Learned estimates of DFT results for possibly hypothetical materials (not first-principles results).

trigonal KMgZn2B2O6F (space group P-31c) by ML-hybrid DFT (HSE06) => electronic permittivity 2.60
orthorhombic LaAsSe3 (space group Pna21) by ML-DFT (r2SCAN) => electronic permittivity by r2SCAN 10.9
CuMoO2 (space group P63/mmc) by ML-hybrid DFT (HSE06) => electronic permittivity 6.95
trigonal barium calcium iron oxide (BaCaFe4O8) (space group P-31m) by ML-hybrid DFT (HSE06) => electronic permittivity 3.94
Sr2SnS4 (space group Pbam) by ML-DFT (r2SCAN) => electronic permittivity 5.69
tetragonal lanthanum bismuth oxide (LaBiO3) (space group P4/nmm) by ML-DFT (r2SCAN) => electronic permittivity by r2SCAN 5.54
K2WO4 (space group C2/m) by ML-DFT (r2SCAN) => electronic permittivity by r2SCAN 2.57
triclinic LaTaO6Te (space group P-1) by ML-DFT (r2SCAN) => electronic permittivity 4.32
orthorhombic lithium yttrium selenide (LiYSe2) (space group Cmme) by ML-DFT (r2SCAN) => electronic permittivity by r2SCAN 6.07
orthorhombic Na2PdN4O8 (space group Pna21) by ML-hybrid DFT (HSE06) => electronic permittivity 2.61
orthorhombic hafnium tin sulfide (HfSn2S4) (space group Pnma) by ML-DFT (r2SCAN) => electronic permittivity by r2SCAN 9.5
RaBaSiO4 (space group Pnma) by ML-r²SCAN and HSE06 => electronic permittivity 3.23
trigonal sodium rhenium oxide (Na3ReO5) (space group P3121) by ML-DFT (r2SCAN) => electronic permittivity 3.00
hexagonal calcium tin oxide (CaSn3O4) (space group P-62c) by ML-hybrid DFT (HSE06) => electronic permittivity 5.77
Cs3LiAg2Bi2 (space group P1) by ML-r²SCANh => electronic permittivity 6.69
Sr16LaY8Bi7Se40 (space group P31c) by ML-DFT (r2SCAN) => electronic permittivity by r2SCAN 7.09
rhombohedral lithium vanadium fluoride (LiVF6) (space group R-3) by ML-DFT (r2SCAN) => electronic permittivity by r2SCAN 2.55
monoclinic potassium pyrotellurite (space group C2/c) by ML-hybrid DFT (HSE06) => electronic permittivity 3.14
tetragonal vanadium tantalum oxide (V3TaO10) (space group P4/n) by ML-DFT (r2SCAN) => electronic permittivity 5.89
tetragonal InBN2 (space group I-42d) by ML-DFT (r2SCAN) => electronic permittivity 6.25
HfVF6 (space group R-3) by ML-hybrid DFT (HSE06) => electronic permittivity 2.18
Sr3SnOSe4 (space group Pa-3) by ML-DFT (r2SCAN) => electronic permittivity by r2SCAN 5.33
monoclinic BiAlB2O6 (space group C2) by ML-DFT (r2SCAN) => electronic permittivity by r2SCAN 2.91
orthorhombic GeLa3VO8 (space group Cmcm) by ML-hybrid DFT (HSE06) => electronic permittivity 4.07
monoclinic Al6Te2Se3S4 (space group Cc) by ML-r²SCAN and r²SCAN+rVV10 => electronic permittivity 5.31
orthorhombic Al3NiBeBO8 (space group Pmc21) by ML-hybrid DFT (HSE06) => electronic permittivity 3.16
CuCdSI (space group Pna21) by ML-DFT (r2SCAN) => electronic permittivity by r2SCAN 6.31
tetragonal Ga2TeSe4 (space group I4/m) by ML-DFT (r2SCAN) => electronic permittivity by r2SCAN 9.2
tetragonal ordered Mg0.5Cd0.5S (space group I-42d) by ML-DFT (r2SCAN) => electronic permittivity by r2SCAN 4.52
orthorhombic KGe2N3 (space group Pmmn) by ML-DFT (r2SCAN) => electronic permittivity 4.60
rhombohedral strontium calcium platinum oxide (Sr3CaPtO6) (space group R-3c) by ML-hybrid DFT (HSE06) => electronic permittivity 3.95
monoclinic zinc palladium oxide (Zn2Pd3O8) (space group C2/m) by ML-hybrid DFT (HSE06) => electronic permittivity 6.58